# Values estimated by a neural network (not simulated directly)

| compound | symmetry | method | shear modulus [GPa] |
|---|---|---|---|
| MnFeCo2Al4 | P-3m1 | ML-r2SCAN | 89 |
| BaGeO4Ra | C2 | ML-r2SCAN | 29.3 |
| N8Sc3Zr4 | R-3m | ML-r2SCAN | 136 |
| AlGaMgN4Si | I-4 | ML-r2SCAN+rVV10 | 115 |
| Ca2Tc3O8 | C2/m | ML-r2SCAN | 50 |
| CaGaIr2Y | Imm2 | ML-r2SCAN | 45.2 |
| Ba3LaInSe6 | P-1 | ML-r2SCAN+rVV10 | 21.6 |
| GePdRu | I-43m | ML-r2SCAN | 47.8 |